Estimates, from a fitted model

Table. ML-estimated average atomic volume [Å³].
Y₂B₆Os [Pbam]: 10.8
CrFeH4NO4F: 9.4
Cs₂PBr₂: 41
Rb₂Ca₃S₄O₁₆: 15.0
K₃Mo₂BrO₇: 19.0
SiF6O2: 13.7
Cs₂NaPrCl₆ [P4/nbm]: 32
Cs₂TeS₃O₁₂: 16.6
Ba₁.₂₆₈₄Hg₀.₅₄₃₆H₂.₆₁₈Br: 20
Ni₀.₈₄Fe₀.₁₆Sc₂O₄: 11.5
Ni₂InO(AsO₄)₂: 11.8
La₃Pd₄Cu₄: 19.0
Rb₂VAgSe₃S: 30
CoNiSb: 14.4
ReTe: 23
GeAs₂H₁₆C₆Br₂ [P1̄]: 12.3
Nd₁.₃₉La₀.₆₁Zr₂O₇: 14.0
AgP: 19.2
RbTa₃VBr₁₁: 28
Tl2ReCl6 [Fm-3m]: 26
Ba3La2B4S12: 23
KMnBr2.75Cl0.25: 30
Cu₁₀Sn₄Br₃ [Cmc2₁]: 18.2
Ca₂Ga₁₇: 19.3
Y₃Si₃Cl₂: 22
Ge2Au: 19.2
Rb₅V₂₁Se₂₃: 21
Cu₂NiO₃: 9.8
SrCaFe₅H₂ClO₁₀: 12.1
Sr₀.₇Eu₀.₃Mg₃SiN₄: 12.5
Re₆Al₃Br₃WO₁₈: 15.6
Na9V2Fe3H2S15: 21